Rough figures, taken from calculations and perturbed at random

approximate HSE06 run on α-Al2O3, substitutional C on the Al site immediately neighbouring N on the O sublattice finished: binding energy with the Fermi level at mid-gap = 3.12 eV
approximate HSE06 run on silicon, nearest-neighbour pair of one C atom in an interstitial position and one Pt atom in place of a host Si atom (remark: Pt_Si–C_i(0) can rearrange into a lower defect; the host may rearrange around Pt_Si–C_i(0); Pt_Si–C_i can rearrange into a lower defect) finished: equilibrium binding energy at mid-gap = 1.53 eV